Machine-learning estimates, not calculations

When Fm-3m PtSn2(110) on Im-3m Li(110) is calculated with surrogate r2SCAN+rVV10, the ideal work of separation is 1.7 J/m^2. When B2 HoHg (110) grown on cubic RbBr (100) is calculated with surrogate r2SCAN+rVV10 (remark: this method failed a lab check: work of separation), the ideal work of separation is 0.4 J/m^2. When inverse perovskite Ti3AlN (110) grown on B1 ErAs (100) is calculated with surrogate r2SCAN+rVV10, the ideal work of separation is 2.5 J/m^2. When CuAu-type NbIr (101) grown on hexagonal MoN (10-10) is calculated with surrogate r2SCAN+rVV10, the ideal work of separation is 4 J/m^2.